Compound	Symmetry	Case	Theory	Remark	Result
B2Ni11Sc2Sn2V	P4/mmm	-	ML-DFT-r2SCAN	-	bulk modulus B0 179 GPa
Y4AgZn	P4/mmm	-	ML-r2SCAN+rVV10	-	elastic shear modulus 31.6 GPa
LaAu3Al2	Cmcm	-	ML-DFT-r2SCAN	-	elastic shear modulus 35.8 GPa
As3Ca5F	P63/mcm	-	ML-DFT-HSE06	-	electronic part of the relative permittivity (εel) 7.87
Hf6In2BC6	R-3m	-	ML-DFT-r2SCAN	-	resistivity ρ at 300 K 23.3 μΩ·cm
Sr2YNiAu intermetallic	P3m1	-	ML-DFT-r2SCAN	-	formation energy per atom -0.32 eV/atom
Be2SeS	I-42d	neutral S vacancy, S-rich	ML-DFT-r2SCAN	-	formation energy E_f 5.36 eV
PbHf7O15	Pm	-	ML-DFT-r2SCAN	-	formation energy per atom -3.54 eV/atom
Fe6Ni5Zn intermetallic	Cmmm	(101) surface	ML-DFT-r2SCAN	-	work function 4.67 eV
SnO2(110) deposited on cubic HfO2(111), lattice match 2	-	-	ML-r2SCAN+rVV10 with HSE06 band edges	-	barrier height for holes going from SnO2 to HfO2 -0.46 eV
barium silver lutetium telluride BaAgLuTe3	Cmcm	neutral silver vacancy (V_Ag), Ag-rich	ML-r2SCAN+rVV10	-	formation energy E_f 0.48 eV
Ti6O(10-10) on top of SeO2(101) [P41212]	-	-	ML-r2SCAN+rVV10	this method failed a lab check	work of interfacial separation 6.13 J m-2